formula, space group, theory, elastic constant C44 [GPa]
Sr2VWO6, "C2/m, No. 12", ML-r²SCAN+U, 74.6
BaCa2AsP, "P4mm, No. 99", ML-r²SCAN+rVV10, 7.0